- Fd-3m MgAl2O4 (110) covered by P-3m1 Sb2Te (0001): ML-r2SCAN+rVV10 with HSE06 band edges (remark: this method failed a lab check) Schottky barrier height for electrons 3.77 eV
- Fm-3m Ni(100) on Pnma CaZrO3(010), fit 2: ML-r2SCAN+rVV10 with HSE06 band edges (remark: this method failed a lab check) Schottky barrier height for electrons 2.24 eV
- F-43m InSb (110) covered by Immm Nb3B4 (001): ML-r2SCAN+rVV10 with HSE06 band edges (remark: this method failed a lab check) Schottky barrier height for electrons -0.12 eV
- R-3c GaF3 (0001) covered by Pm-3m ScPd3 (111): ML-r2SCAN+rVV10 with HSE06 band edges (remark: this method failed a lab check) Schottky barrier height for electrons 1.64 eV
- P42/mnm TiO2 (100) covered by Fm-3m NbN (100), fit 3: ML-r2SCAN+rVV10 with HSE06 band edges (remark: this method failed a lab check) Schottky barrier height for electrons 0.44 eV
- P4/nmm WO3 (001) covered by I41md NbAs (001): ML-r2SCAN+rVV10 with HSE06 band edges (remark: this method failed a lab check) Schottky barrier height for electrons -0.91 eV
- Pnma NdRhO3 (100) covered by P63/mmc Re (10-10): ML-r2SCAN+rVV10 with HSE06 band edges (remark: this method failed a lab check; 4f levels left out) Schottky barrier height for electrons 0.84 eV
- I41/amd YSi2(001) on P42/mbc SeO2(100): ML-r2SCAN+rVV10 with HSE06 band edges (remark: this method failed a lab check) Schottky barrier height for electrons 1.90 eV